Approximate values from a learned model for real and hypothetical materials (not calculations)

ML-r2SCAN+rVV10 predicts that P$_{10}$H$_{8}$Cl$_{2}$O$_{3}$ [Cc, No. 9] has a hole eff. mass of 6.2 mₑ.

ML-r²SCAN predicts that distrontium stannate (Sr$_{2}$SnO$_{4}$) [Amm2, No. 38] has a hole eff. mass of 2.99 mₑ.

ML-r²SCAN gives Tl2AgCrF6 [P2/m] a hole eff. mass of 6.7 mₑ.

ML-r2SCAN+rVV10 gives CsKNa$_{2}$Te$_{2}$ [P4mm, No. 99] a hole eff. mass of 1.54 mₑ.

ML-HSE06 with spin-orbit coupling where it matters, averaged at 300 K, over all directions gives Be$_{4}$Zn$_{4}$Se$_{7}$S [Cmc2$_{1}$, No. 36] (carriers: holes) an avg. m$_{h}$* at the HSE06 level of 0.66 mₑ.

ML-r²SCAN predicts that Hf$_{2}$Ni$_{10}$Ge$_{3}$O$_{20}$ [P$\bar{3}$, No. 147] has a hole eff. mass of 7.6 mₑ.

ML-r2SCAN+rVV10 gives Ca$_{2}$Ag$_{2}$SeO$_{8}$F$_{4}$ [I4/mmm, No. 139] a hole eff. mass of 3.13 mₑ.

ML-r²SCAN gives CsReO2Br4 [R-3m] a hole eff. mass of 2.73 mₑ.

ML-r2SCAN+rVV10 gives Rb$_{4}$Cd$_{3}$Br$_{10}$ [I4/mmm, No. 139] a hole eff. mass of 1.55 mₑ.

ML-r²SCAN predicts that YInNb$_{2}$O$_{8}$ [I$\bar{4}$m2, No. 119] has a hole eff. mass of 3.17 mₑ.

ML-r2SCAN+rVV10 gives NaAl$_{5}$Se$_{8}$ [P$\bar{4}$2m, No. 111] a hole eff. mass of 1.56 mₑ.

ML-r2SCAN+U gives C8H8Ru2Na2O14U [P-1] a hole eff. mass of 19.5 mₑ.

ML-r2SCAN+U+rVV10 gives Rb$_{3}$WCl$_{6}$ [R$\bar{3}$c, No. 167] a hole eff. mass of 9.5 mₑ.

ML-HSE06 with spin-orbit coupling where it matters, averaged at 300 K, over all directions predicts that In$_{3}$AsSe$_{3}$ [Cm, No. 8] (carriers: both) has an avg. m$_{h}$* at the HSE06 level of 0.66 mₑ.

ML-r2SCAN+rVV10 predicts that Ba$_{5}$TeS$_{4}$ [P6$_{3}$/mmc, No. 194] has a hole eff. mass of 0.84 mₑ.

ML-r²SCAN gives LaTiSi$_{3}$AsO$_{12}$ [P2/m, No. 10] a hole eff. mass of 3.8 mₑ.

ML-r²SCAN gives MgHf$_{4}$(PO$_{4}$)$_{6}$ [R$\bar{3}$, No. 148] a hole eff. mass of 11.8 mₑ.

ML-r²SCAN gives Zn$_{3}$Ti$_{4}$Mo$_{3}$O$_{20}$ [P2/c, No. 13] a hole eff. mass of 4.1 mₑ.

ML-r²SCAN predicts that AgAlGe$_{2}$O$_{6}$ [C2/c, No. 15] has a hole eff. mass of 7.3 mₑ.

ML-r2SCAN+rVV10 predicts that Rb$_{3}$Rh$_{2}$Br$_{9}$ [P6$_{3}$/mmc, No. 194] has a hole eff. mass of 4.1 mₑ.

ML-r2SCAN+rVV10 gives Sr$_{3}$GeSe$_{4}$ [Pmn2$_{1}$, No. 31] a hole eff. mass of 0.97 mₑ.

ML-r²SCAN gives Zn$_{4}$CdS$_{5}$ [R3m, No. 160] a hole eff. mass of 1.00 mₑ.

ML-r²SCAN gives KY$_{2}$PS$_{2}$ [P$\bar{3}$m1, No. 164] a hole eff. mass of 0.65 mₑ.

ML-r²SCAN gives Hf2SiPt4Sb4 [I-42m] a hole eff. mass of 0.47 mₑ.